Machine-learning estimates, not calculations

When the Cu–Al complex (Cuᵢ–Al_{Y}) in bixbyite yttrium oxide is calculated with estimated HSE06, the pairing energy for Al_{Y}⁰ + Cuᵢ⁺ ⇌ (Al_{Y}–Cuᵢ)⁺ (isolated defects minus complex) is 0.74 eV.
When the Fe–F complex (Fe_{Zr}–F_{O}) in HZO (Pc, no. 7) (ordered alloy structure) is calculated with ML-predicted HSE06, the pairing energy for F_{O}⁰ + Fe_{Zr}³⁻ ⇌ (F_{O}–Fe_{Zr})³⁻ (isolated defects minus complex) is 0.75 eV.
We ran ML-HSE06 on the Sn–Ba complex (Sn_{Si}–Ba_{Si}) in disilicon dinitride oxide (Cmc2₁, no. 36) and found that its pairing energy for Ba_{Si}⁻ + Sn_{Si}⁰ ⇌ (Ba_{Si}–Sn_{Si})⁻ (isolated defects minus complex) is 0.42 eV.
We ran ML-HSE06 on C on N's site next to interstitial F in wurtzite GaN (P63mc) and found that its pairing energy for C_{N}⁺ + Fᵢ⁺ ⇌ (C_{N}–Fᵢ)²⁺ (isolated defects minus complex) is 2.68 eV.
We ran surrogate HSE06 on the Fe–In complex (Feᵢ–In_{Ge}) in diamond-cubic germanium and found that its pairing energy for Fermi energy at the conduction band edge (isolated defects minus complex) is 0.18 eV.
When the Sb–Ag complex (Sb_{Si}–Ag_{Si}) in zinc-blende SiGe (F-43m, no. 216) (ordered alloy structure) is calculated with estimated HSE06, the pairing energy for neutral defects (isolated defects minus complex) is 0.95 eV.
We ran ML-predicted r2SCAN on C migration by the interstitial mechanism in Al2O3 (C2/m) (θ-phase, charge +4) and found that its migration barrier is 1.68 eV.
We ran estimated r2SCAN on diffusion of interstitial Zr in zinc-blende cadmium telluride (4+ charge state) and found that its migration barrier is 1.57 eV.